1. hexagonal scandium diboride (10$\bar{1}$1) on top of tetragonal scandium vanadate (101): ML-r²SCAN+rVV10 with HSE06 band edges (remark: this method failed a lab check) electron barrier 0.25 eV
2. Fd-3m LaRu2(110) on Pm-3m LaAlO3(110): ML-r²SCAN+rVV10 with HSE06 band edges (remark: this method failed a lab check) electron barrier 1.04 eV
3. cubic iron(II,III) oxide (100) on top of orthorhombic ScAlN$_2$(100) [wurtzite (11-20)]: ML-r²SCAN+rVV10 with HSE06 band edges (remark: this method failed a lab check) electron barrier 2.28 eV
4. tetragonal Hf$_3$Te$_2$(001) on top of hexagonal tungsten disulfide (0001): ML-r²SCAN+rVV10 with HSE06 band edges (remark: this method failed a lab check) electron barrier 0.50 eV
5. tetragonal TiAlN$_2$(001) [rock salt (100)] on top of tetragonal silver hexafluorotantalate (001): ML-r²SCAN+rVV10 with HSE06 band edges (remark: this method failed a lab check) electron barrier 0.77 eV
6. Cmcm Y3Ge4(001) on P21/c La2SiO5(010): ML-r²SCAN+rVV10 with HSE06 band edges (remark: this method failed a lab check) electron barrier 1.77 eV
7. R-3m PtCoO2(0001) on Fm-3m BaS(100): ML-r²SCAN+rVV10 with HSE06 band edges (remark: this method failed a lab check) electron barrier 0.47 eV
8. P63/mmc Zr2InN(0001) on C2 BaTi2O5(001): ML-r²SCAN+rVV10 with HSE06 band edges (remark: this method failed a lab check) electron barrier 0.40 eV
9. orthorhombic platinum silicide (100) on top of hexagonal tungsten disulfide (0001): ML-r²SCAN+rVV10 with HSE06 band edges (remark: this method failed a lab check) electron barrier 0.65 eV
10. cubic SrTl(110) on top of tetragonal platinum(II) sulfide (101): ML-r²SCAN+rVV10 with HSE06 band edges (remark: this method failed a lab check) electron barrier 0.66 eV
11. cubic FeNi$_3$(110) on top of orthorhombic cesium lead bromide (010): ML-r²SCAN+rVV10 with HSE06 band edges (remark: this method failed a lab check) electron barrier 0.93 eV
12. P-6m2 MoP(10-11) on Fdd2 Ag2O3(010): ML-r²SCAN+rVV10 with HSE06 band edges (remark: this method failed a lab check) electron barrier 0.24 eV
13. Co2Si-type dinickel germanide (001) on top of orthorhombic magnesium germanium nitride (010): ML-r²SCAN+rVV10 with HSE06 band edges (remark: this method failed a lab check) electron barrier 1.91 eV
14. hexagonal copper(II) sulfide (0001) on top of tetragonal Zr$_3$GeO$_8$(001): ML-r²SCAN+rVV10 with HSE06 band edges (remark: this method failed a lab check) electron barrier 1.07 eV
15. tetragonal Pd$_4$Se(001) on top of orthorhombic Sr$_3$P$_4$(100), coincidence cell 3: ML-r²SCAN+rVV10 with HSE06 band edges (remark: this method failed a lab check) electron barrier 0.64 eV
16. hexagonal carbon(0001) on top of orthorhombic lanthanum scandate (100), coincidence cell 2: ML-r²SCAN+rVV10 with HSE06 band edges (remark: this method failed a lab check) electron barrier 3.71 eV